h-BN monolayer contacted by Tl(10-10) by ML-r2SCAN+rVV10 => unrelaxed work of separation 0.3 J/m²
TaV2–Ge(111) interface by ML-r2SCAN with HSE06 band edges (remark: this method failed a lab check) => electron barrier 0.6 eV
solid solution of zirconium in silver at a temperature of 700 K by ML-DFT-r2SCAN => free energy of segregation to grain boundaries -0.1 eV
Li2ScGa(110) slab (F-43m) by an ML model of the study of adsorption in HSE06 (starting from r2SCAN's structures) => adsorption energy of H2O by HSE06 -1.0 eV
Y3InS6 (Cmc21) by ML-DFT-HSE06 => static permittivity 13
AlAs–In0.125Ga0.875As0.8125P0.1875 heterointerface on a (110) GaAs0.3125P0.6875 substrate by ML-HSE06+SOC (remark: this method failed a lab check) => hole barrier from the first layer into the second -0.5 eV
a-BaSbSe (atomic ratio Ba:Sb:Se = 17:10:73) by ML-DFT-r2SCAN (remark: a learned potential made the glass) => static dielectric constant 17
BaNi2F6(10-11) slab (P-31m) by ML-r2SCAN+U => surface energy 0.5 J/m²
Ca2ZrTi2MnSe9 (P41212) by ML-r2SCAN+rVV10 => shear modulus 21 GPa
PdAg2Ga8(001) slab (C2/m) by ML-DFT-r2SCAN => work function 4.3 eV
a-Sr–Nb–O (43.4 at.% Sr, 3.8 at.% Nb and 52.8 at.% O) by ML-r2SCAN+rVV10 (remark: a learned potential made the glass) => Young's modulus 53 GPa
Ag2SeO3 (P2_1/c), B substitutional on O by ML-DFT-HSE06 (remark: further charges may be stable) => transition level above valence band (0/-1) 2.0 eV